## CuAgS2 (I-42d)
ML-r2SCAN+rVV10 results
energy of cohesion: 3.51 eV atom⁻¹

## Sr8Bi2AsRhI4 (P63/mmc)
ML-r2SCAN+rVV10 results
energy of cohesion: 3.56 eV atom⁻¹

## CsSc2Hf2Sb5 (R-3m)
ML-r²SCAN results
energy of cohesion: 4.26 eV atom⁻¹

## ScPt3Al (Cmmm)
ML-r²SCAN results
energy of cohesion: 6.07 eV atom⁻¹